Crystal & Space group & Theory & Remark & Result \\
\hline
Co(0001)/single-layer phosphorene junction & - & ML-r2SCAN+rVV10 with HSE06 band edges & this method failed a lab check & Schottky barrier Φ$_n$ 0.6 eV \\
Al1 Er1 Ga1 Lu1 O6 & I4$_1$/a & ML-HSE06 & without LO-TO splitting & highest Γ-point phonon frequency 767 cm^-1 \\
Cu$_2$HgSiSe$_4$(010) covered by Zr$_3$GeO$_8$(101) & - & ML-r2SCAN+rVV10 with HSE06 band edges & - & valence band offset ΔE$_v$ (positive if lower in Cu$_2$HgSiSe$_4$) -2.4 eV \\
MgS/Ga$_{0.75}$In$_{0.25}$As (substrate: GaAs(001)) & - & ML-HSE06+SOC & this method failed a lab check & valence band offset ΔE$_v$ (positive if lower in In$_{0.25}$Ga$_{0.75}$As) -2.5 eV \\